Machine-learning estimates, not calculations

We ran ML-estimated HSE on Na on Hf's site next to P on O's site in HfO2 in Pca21 and found that its E_b (positive means attraction) for neutral pair from neutral constituents is 6.23 eV.
When the complex formed by the N vacancy and substitutional As on the N site in aluminum nitride AlN is calculated with ML-predicted HSE (remark: shallow levels aren't counted), the (+1/0) donor level above the valence band is 3.91 eV.
When the complex formed by substitutional Te on the O site and substitutional Li on the Ga site in β-Ga2O3 is calculated with ML-HSE, the E_b (positive means attraction) for (Li_Ga–Te_O)⁻² formed from Li_Ga⁻² + Te_O⁰ is 0.63 eV.
We ran ML-estimated HSE on the complex formed by F at an interstitial site and substitutional P on the O site in bixbyite In2O3 (remark: shallow levels aren't counted) and found that its (+2/0) transition level above the valence band is 1.92 eV.
When the complex formed by substitutional Re on the Zn site and substitutional Na on the Zn site in zincblende ZnS is calculated with ML-predicted HSE, the E_b (positive means attraction) for (Na_Zn–Re_Zn)⁻¹ formed from Na_Zn⁻¹ + Re_Zn⁰ is 0.12 eV.
We ran ML-estimated HSE on the complex formed by the Al vacancy and an Al-on-O antisite in sapphire (Al2O3) (remark: shallow levels aren't counted) and found that its (0/-2) transition level above the valence band is 4.67 eV.
We ran ML-predicted HSE on Mn migration by the interstitial mechanism in TiO2 in I41/amd (anatase, charge +4) and found that its migration barrier is 1.29 eV.
When migration of the Te interstitial in magnesium oxide MgO (neutral charge state) is calculated with ML-r²SCAN, the migration barrier is 0.99 eV.
When the complex formed by substitutional In on the Zr site and substitutional Ba on the Zr site in monoclinic ZrO2 is calculated with estimated HSE, the E_b (positive means attraction) for n-type limit, E_F = E_c is -0.1 eV.
We ran ML-predicted r²SCAN on V_Si-mediated Re_Si diffusion in 4H-SiC in P63mc (neutral charge state) and found that its migration barrier is 4.41 eV.
We ran ML-estimated HSE on the complex formed by Li at an interstitial site and substitutional Si on the Zn site in zinc selenide ZnSe (remark: shallow levels aren't counted) and found that its (+3/+1) transition level above the valence band is 1.47 eV.
We ran estimated HSE on Be on Hf's site next to La on Hf's site in HfZrO4 in Pc (an ordered alloy) and found that its E_b (positive means attraction) for (Be_Hf–La_Hf)⁰ formed from Be_Hf⁺¹ + La_Hf⁻¹ is 1.55 eV.
We ran ML-r²SCAN on Fe migration by the vacancy mechanism in TiC in Fm-3m (rock-salt, on C's site, paired with a vacancy of C) and found that its migration barrier is 4.81 eV.
When the complex formed by substitutional N on the P site and substitutional F on the P site in gallium phosphide GaP is calculated with ML-estimated HSE, the E_b (positive means attraction) for (F_P–N_P)⁺² formed from F_P⁺² + N_P⁰ is 0.23 eV.
When the complex formed by substitutional Si on the Sn site and substitutional Al on the Sn site in cassiterite (SnO2) is calculated with ML-estimated HSE (remark: shallow levels aren't counted), the (+2/+1) double donor level above the valence band is 0.07 eV.
When Ca on Ga's site next to interstitial Fe in wurtzite GaN in P63mc is calculated with ML-HSE (remark: shallow levels aren't counted), the (0/-1) acceptor level above the valence band is 3.16 eV.
We ran ML-HSE on the complex formed by Na at an interstitial site and substitutional Ga on the Mo site in 2H-MoS2 in P63/mmc (remark: shallow levels aren't counted) and found that its (0/-1) acceptor level above the valence band is 0.2 eV.
When V_F-mediated Br_F diffusion in fluorite-type CaF2 in Fm-3m (1- charge state) is calculated with surrogate r²SCAN, the migration barrier is 3.37 eV.
When the complex formed by substitutional Cl on the O site and substitutional Ba on the La site in A-La2O3 is calculated with ML-estimated HSE, the E_b (positive means attraction) for (Ba_La–Cl_O)⁺³ formed from Ba_La⁰ + Cl_O⁺³ is 0.51 eV.
When the complex formed by substitutional Na on the In site and substitutional Al on the In site in CuAu-type In0.5Ga0.5As (ordered alloy structure) is calculated with ML-predicted HSE, the E_b (positive means attraction) for (Al_In–Na_In)⁻² formed from Al_In⁰ + Na_In⁻² is 0 eV.
We ran surrogate HSE on the complex formed by vanadium at a substitutional site and Sc at a substitutional site in diamond (C) and found that its E_b (positive means attraction) for E_F = E_v + E_g/2 is 2.3 eV.
We ran ML-estimated HSE on the complex formed by substitutional Si on the As site and substitutional Mn on the Al site in aluminum arsenide AlAs and found that its E_b (positive means attraction) for neutral pair from neutral constituents is 0.98 eV.
When interstitial Cr next to interstitial F in diamond cubic Si in Fd-3m is calculated with ML-HSE, the E_b (positive means attraction) for neutral pair from neutral constituents is 1.73 eV.
When Sc on Ge's site next to interstitial vanadium (V, which isn't a vacancy) in zinc-blende SiGe in F-43m (an ordered alloy) is calculated with ML-HSE (remark: shallow levels aren't counted), the (+1/0) donor level above the valence band is 0.59 eV.